These calculated values have been blurred a little, so none is exact.

Question: For Ag in W at 800 K, what is the E_seg at the most stable site in approximate r2SCAN meta-GGA? Answer: about -1.69 eV.
The E_seg at the most stable site for Ti alloyed with Zr (T = 550 K), according to approximate r2SCAN meta-GGA, is -0.3 eV.
With the approximate r2SCAN meta-GGA functional, the E_seg at the most stable site for Zr in Cu at 500 K works out to -1.05 eV.
The predicted E_seg at the most stable site for Co alloyed with Hg (T = 400 K), using approximate r2SCAN meta-GGA, is -1.39 eV.
Approximate r2SCAN meta-GGA E_seg at the most stable site for W alloyed with Co (T = 900 K): -1.8 eV.
Approximate r2SCAN meta-GGA puts the E_seg at the most stable site for Mo alloyed with Si (T = 600 K) at -0.7 eV.
Density functional theory with approximate r2SCAN meta-GGA puts the E_seg at the most stable site for Au alloyed with Hg (T = 650 K) at about -0.26 eV.
The approximate r2SCAN meta-GGA prediction for the E_seg at the most stable site of Pd alloyed with Ge (T = 650 K) is -1.02 eV.
In the case of Pd alloyed with Li (T = 800 K), the E_seg at the most stable site from approximate r2SCAN meta-GGA is -0.06 eV.
